Within ML-DFT-r2SCAN, a neutral vacant Y site in Sc₅YN₆ [C2/m, monoclinic] (Y-rich regime) is found to have a formation energy E_f of 8.4 eV. Within ML-DFT-r2SCAN, a neutral vacant Ni site in La₅Ni₂In₃ [Cmcm, orthorhombic] (Ni-rich regime) is found to have a formation energy E_f of 0.7 eV. Within ML-DFT-r2SCAN, a neutral vacant S site in Na₄Zr₃S₈ [R3̄m, rhombohedral] (S-rich regime) is found to have a formation energy E_f of 3.7 eV. A neutral vacant N site in Fe₂HfN₃ [Immm, orthorhombic] (N-rich regime) was studied in ML-DFT-r2SCAN, where its formation energy E_f equals 1.1 eV. A neutral vacant B site in Y₉Hf₂Co₃Ni₈B₂₉ [Cmcm, orthorhombic] (B-rich regime) was studied in ML-DFT-r2SCAN, where its formation energy E_f equals 1.4 eV. A neutral Te vacancy in Rb2AgNbTe4 [Fddd] (Te-rich) was studied in ML-r2SCAN+rVV10, where its formation energy E_f equals 2.8 eV. A neutral Ti vacancy in NiTiGe [P4/nmm] (Ti-rich) was studied in ML-DFT-r2SCAN, where its formation energy E_f equals 3.0 eV. Within ML-DFT-r2SCAN, a neutral vacant N site in Pr₄WS₃N₄ [P1̄, triclinic] (N-rich regime) is found to have a formation energy E_f of 3.1 eV. Within ML-DFT-r2SCAN, a neutral O vacancy in Y2O3 [Ia-3] (O-rich) is found to have a formation energy E_f of 7.1 eV. Within ML-DFT-r2SCAN, a neutral vacant O site in La₂NbO₅ [P4₂/m, tetragonal] (O-rich regime) is found to have a formation energy E_f of 5.6 eV. Within ML-r2SCAN+rVV10, a neutral vacant Ac site in Ac₁₆Cu₄Te₃Se₉ [Cmmm, orthorhombic] (Ac-rich regime) is found to have a formation energy E_f of 1.6 eV. A neutral vacant Fe site in Ba₉Zr₄Fe₃₉Mo [Amm2, orthorhombic] (Fe-rich regime) was studied in ML-DFT-r2SCAN, where its formation energy E_f equals 0.8 eV. A neutral vacant Co site in LiPmHoCo [P4mm, tetragonal] (Co-rich regime) was studied in ML-DFT-r2SCAN, where its formation energy E_f equals 0.5 eV. Within ML-HSE06+D3, a neutral vacant Te site in LuAlTe₃ [Cmc2₁, orthorhombic] (Te-rich regime) is found to have a formation energy E_f of 3.0 eV. Within ML-r2SCAN+rVV10, a neutral vacant S site in BaSn₃S₄ [P2₁/m, monoclinic] (S-rich regime) is found to have a formation energy E_f of 2.5 eV. A neutral vacant Se site in CaLa₂Se₄ [R3, rhombohedral] (Se-rich regime) was studied in ML-r2SCAN+rVV10, where its formation energy E_f equals 4.6 eV.